Estimates, from a fitted model

# ML-estimated bandgap [eV]; ML-estimated ΔH_f [eV per atom]; ML-estimated modulus of elasticity [GPa]
Zr0.52Ti0.48S3 1.40 -1.5 66
Pb6In2Se6 0.64 -0.45 35
AsRhS 1.32 -0.73 230
Sr2.96Eu0.04Al2O6 5.52 -3.3 160
Cd0.98Zn0.02PSe3 2.31 -0.41 39
CeY2S6B 1.96 -1.9 80
InK5O4 2.95 -1.6 42
Sb2Se5 1.29 -0.17 29
Tl1.92K0.08TeI6 (space group P2_1/c) 1.44 -0.37 18
RuCa3Cl2O5 1.46 -2.4 70
InKGeSe4 (space group I-4) 2.31 -0.76 26
Cd0.96Zn0.04S (space group P63mc) 2.46 -0.79 49
In0.99P0.01Te 0.37 -0.37 40
Lu2Sr2PN5 2.65 -1.5 180
CsPSe3.98O0.02 2.15 -0.59 15
Cs2AgCl2I 3.74 -1.6 17
Ag2GeHgS4 (space group Pmn2_1) 1.80 -0.29 45
Eu0.96Ba0.04Cl3 3.18 -2.5 40
Ti2Ho2Te2O5 0.55 -2.9 90
In2FeSe0.16S3.84 1.39 -0.69 61
SmK2Te2S7 1.98 -0.9 33
InGaSb1.92Ru0.08 0.41 -0.15 66
Al2SiS (space group Cmcm) 1.74 -0.53 90
Tl2Fe1.2GeAs0.8S6 1.47 -0.44 34
Ir2S15O15 2.30 -0.8 34
Sm1.88Y0.12MgIrO6 0.86 -2.8 180
Dy2LaH9 2.24 -0.62 120
Cs2SnI2.97Br3.03 1.61 -1.3 14
Sn2V3Na3Cs6Se16 1.33 -1.0 21
Na0.8Li0.2VO3 2.86 -2.4 52
Bi2.84La1.16Ti3O12 (space group Aea2) 3.74 -2.7 140
Ba2Co0.98Mn0.02MoO6 1.70 -2.5 160